Machine-learning estimates (not calculations)

We ran ML-r2SCAN+rVV10 on Ti0.8Ta0.2O0.1N1.333 glass (remark: a learned potential made the glass) and found that its formation energy relative to the pure elements is -1.74 eV per atom.
We ran ML-r2SCAN on Ga8In2Ni9Zn (space group #164) and found that its enthalpy of formation is -0.29 eV per atom.
We ran ML-r2SCAN on amorphous Si81Ta13Y6 oxide (remark: a learned potential made the glass) and found that its estimated energy gap including band tails is 4.27 eV.
When I6Se2Sn5 (space group #12) is calculated with ML-r2SCAN+rVV10, the shear elastic modulus is 9.9 GPa.
When the (201) surface of Mn2TiRu3 (space group Cmmm) is calculated with ML-r2SCAN, the γ_surf is 2.68 J/m2.
We ran ML-r2SCAN+D4 on In2Sb4Te3 (space group #164) and found that its bulk modulus K is 28.5 GPa.
When KNa7Ca8As8 (space group P21/m) is calculated with ML-r2SCAN, the bulk modulus K is 35.0 GPa.
We ran ML-r2SCAN+rVV10 with HSE06 band edges on Si on S's site in Pt2SiS6 (space group Cm) (in the growth that favours it most) (remark: further charges may be stable) and found that its defect formation enthalpy with the Fermi energy at midgap is 3.13 eV.
We ran ML-r2SCAN+rVV10 on a (100)-oriented surface of As16Mg8Sn7Tc (space group #19) and found that its γ_surf is 0.78 J/m2.
We ran ML-HSE06 on non-crystalline Ge11Ga89 (remark: a learned potential made the glass) and found that its estimated E_gap (excl. tail states) is 1.96 eV.
We ran ML-r2SCAN on La2N (space group #227) and found that its bulk modulus K is 55 GPa.
When Hf0.91Lu0.09O1.303N0.434 glass is calculated with ML-r2SCAN+rVV10 (remark: a learned potential made the glass), the material density is 9.84 g/cm³.